Estimated by a model fitted to DFT

ML-estimated HSE06 gives the rhenium–magnesium complex (ReHf–MgHf) in monoclinic HfO2 (remark: shallow levels aren't counted) a (-1/-2) charge transition level above the VBM of 4.2 eV.
ML-HSE06 predicts that the copper–zinc complex (Cu_i–Zn_Ti) in rutile (TiO2) (remark: shallow levels aren't counted) has a (+2/+1) charge transition level below the CBM of 2.91 eV.
surrogate HSE06 gives the zirconium–titanium complex (ZrY–TiY) in cubic Y2O3 (space group No. 206) a binding energy for Ti_Y^{-1} + Zr_Y^{+1} → (Ti_Y–Zr_Y)^{0} (positive means attraction) of 0.45 eV.
estimated HSE06 gives the tungsten–fluorine complex (WZr–FO) in baddeleyite (ZrO2) (remark: shallow levels aren't counted) a (+1/0) charge transition level above the VBM of 4.5 eV.
estimated HSE06 predicts that the manganese–copper complex (Mn_i–Cu_i) in Si has a binding energy for Cu_i^{+1} + Mn_i^{+1} → (Cu_i–Mn_i)^{+2} (positive means attraction) of 0.1 eV.
ML-HSE06 gives the manganese–lutetium complex (MnW–LuW) in 2H-WS2 a binding energy for Lu_W^{-1} + Mn_W^{0} → (Lu_W–Mn_W)^{-1} (positive means attraction) of 0.03 eV.
ML-predicted HSE06 gives the complex formed by vanadium substituting for carbon and phosphorus substituting for silicon in 4H-SiC (remark: shallow levels aren't counted) a (+2/+1) charge transition level above the VBM of 1.21 eV.
ML-estimated HSE06 gives the tungsten–germanium complex (WAl–GeAl) in α-Al2O3 (space group No. 167) (remark: shallow levels aren't counted) a (+2/+1) charge transition level above the VBM of 4.79 eV.
ML-predicted HSE06 gives the tantalum–carbon complex (TaZr–CO) in ordered Hf0.5Zr0.5O2 (space group No. 7) (an ordered alloy) a binding energy for C_O^{-2} + Ta_Zr^{-1} → (C_O–Ta_Zr)^{-3} (positive means attraction) of 0.31 eV.
ML-estimated HSE06 gives the copper–oxygen complex (Cu_i–O_P) in GaP a binding energy for Fermi level at the valence band maximum (positive means attraction) of -0.1 eV.
surrogate HSE06 gives the vacancy–hafnium complex (VN–HfGa) in GaN a binding energy for Hf_Ga^{+1} + v_N^{-1} → (Hf_Ga–v_N)^{0} (positive means attraction) of 1.16 eV.
ML-estimated HSE06 gives the zinc–silicon complex (ZnAl–SiN) in AlN (remark: shallow levels aren't counted) a (-1/-2) charge transition level above the VBM of 3.49 eV.
surrogate HSE06 predicts that the gallium–fluorine complex (Ga_i–F_i) in β-Ga2O3 (space group No. 12) has a binding energy for F_i^{0} + Ga_i^{+3} → (F_i–Ga_i)^{+3} (positive means attraction) of 0.38 eV.
ML-HSE06 gives P on Al's site next to W on La's site in rhombohedral LaAlO3 (space group R-3c) (remark: shallow levels aren't counted) a (+3/+2) charge transition level below the CBM of 1.46 eV.
ML-estimated HSE06 gives the strontium–phosphorus complex (SrHf–PSi) in hafnon (HfSiO4) a binding energy for P_Si^{+1} + Sr_Hf^{0} → (P_Si–Sr_Hf)^{+1} (positive means attraction) of 0.32 eV.
estimated HSE06 predicts that C on Ce's site next to Cu on Ce's site in cubic CeO2 has a binding energy for neutral pair from neutral constituents (positive means attraction) of 1.4 eV.